Predictions of a model fitted to DFT for materials that may not exist (not calculations):

Q: What does ML-r²SCAN give for a crystalline PbTiC2 electrode on HfSiO4 (remark: a learned potential made the glass)?
A: The work of adhesion W_ad for rigid separation is 0.8 J m-2.

Task: estimate the ML-HSE result for amorphous Ti39Er30Si31 oxynitride with 8% N (remark: a learned potential made the glass).
Answer: estimated bandgap with tail states 3.9 eV

Q: What does ML-r²SCAN give for the (11-20) surface of Zr6Nb4Ga24Pd5 (space group P3m1)?
A: The surface energy is 1.4 J m-2.

Q: What does ML-r²SCAN give for a-In0.57Ga0.24Ta0.19Ox (remark: a learned potential made the glass)?
A: The dielectric constant κ (static) is 16.

Task: estimate the ML-r²SCAN+U result for rhombohedral Mn3SeO6 (space group R-3).
Answer: bulk modulus B_0 133 GPa

Q: What does ML-HSE06 with spin-orbit coupling where it matters, over all directions give for orthorhombic FeLu2N3 (space group Cmc21)?
A: The electron effective mass is 1.8 m₀.

Q: What does ML-r²SCAN give for the tetragonal AuAl8(301) surface (space group I4/mmm)?
A: The work function is 4.2 eV.

Q: What does ML-r²SCAN give for AlTa on amorphous HfO2 (remark: a learned potential made the glass; this method failed a lab check)?
A: The effective work function of the metal on the dielectric is 3.6 eV.